Learned estimates of DFT results for known or invented materials

[ML-r²SCAN+rVV10 shifted to the HSE06 gap] monoclinic C₆H₁₈Br₂O₆P₂Pd [Cc]: RI (long-wavelength limit) = 1.69